Estimates, from a fitted model

# ML-estimated band gap energy [eV]; ML-estimated thermal conductivity [W/(m K)]; ML-estimated Hill shear modulus [gigapascals]; ML-estimated mean atomic volume [Å³]
ZnSe<sub>0.9</sub>Te<sub>0.1</sub> | 2.4, 6.3, 28.4, 23.2
ordered Sr<sub>0.5</sub>Ca<sub>0.5</sub>Br<sub>2</sub>O<sub>6</sub> | 5.2, 1.42, 17.6, 15.65
H<sub>7</sub>LaLiMg<sub>2</sub> | 2.9, 4.62, 38.6, 10.44
SnTe2Se5.7O0.3 | 1.2, 0.60, 13.3, 27.7
Al<sub>5</sub>S<sub>6</sub> | 2.5, 5.6, 35.7, 18.49
Cs0.25K0.75MnC3N3 | 3.0, 2.51, 13.1, 17.53
Ge<sub>2</sub>Li<sub>2</sub>S<sub>6</sub>Zn | 3.3, 2.27, 20.3, 20.9
Tm<sub>0.5</sub>Pr<sub>0.5</sub>K<sub>3</sub>Te<sub>3</sub> | 2.1, 0.70, 9.4, 38.9
BaCu<sub>2</sub>Ge<sub>0.47</sub>Sn<sub>0.53</sub>Se<sub>4</sub> | 1.6, 0.67, 21.5, 25.6
Hg<sub>2</sub>I<sub>6</sub>Mg | 2.5, 0.490, 6.7, 39.5
Ga<sub>5</sub>Hg<sub>4</sub>RbSe<sub>12</sub> | 1.8, 0.69, 17.0, 26.5
Ga<sub>0.99</sub>Si<sub>0.01</sub>Se | 2.1, 12.8, 18.7, 24.3
AsFHg<sub>3</sub>S<sub>4</sub> | 2.4, 0.450, 15.9, 22.1
In<sub>1.73</sub>Bi<sub>0.27</sub>Te<sub>3</sub> | 0.79, 0.59, 13.0, 34.1
Si<sub>0.3</sub>Ni<sub>2</sub>Ge<sub>0.7</sub>O<sub>4</sub> | 4.0, 6.4, 87, 9.83
BiMg<sub>3</sub>N | 0.64, 3.84, 59, 17.04